| Compound | Symmetry | Method | Bandgap (r2SCAN, SOC not included) [eV] |
|---|---|---|---|
| orthorhombic LiBSe2 | Pna2_1 | ML-r²SCAN | 3.19 |
| tetragonal CsNaAg2TeS9 | P-4 | ML-r²SCAN | 1.55 |